Estimates, from a fitted model

Each compound, then its ML-estimated band gap [eV]
Al0.45Cd0.54As0.46S0.55, 2.19
triclinic MoSe2O7.65I1.35 (P-1), 2.64
EuTeBr, 1.17
Zr0.2Hf0.8CoSb, 0.91
NaAlCd2S4, 3.14
Tl2VPd3O4, 1.07
KCdV0.7Mn0.3O3F, 2.69
Ba0.4Mg0.6O, 5.61
Ga3Si2BrO8, 5.58
MgSi2(BO4)2, 8.45
AgAlCr4S8, 1.62
BaSr1.2Ca0.8As2, 1.63
CsPbBr2.94Cl0.06, 2.38
orthorhombic Ca0.95Sr0.05Cu2O3 (Pmmn), 1.13
Ba2InAg2SbAs2, 0.47
Si0.24SePb0.76, 0.84
CsLi16Ga5Se4S12, 3.61
LiB6H5O12, 6.87
Zn0.2Mg2.8P2, 1.94
Tl2AgNbS4, 2.12
rhombohedral Bi1.24Sb0.76Te3 (R-3m), 0.15
CsGd2Er2Cu5S9, 1.96
Al4Ga2CoO10, 4.20
Se0.4S0.6, 2.24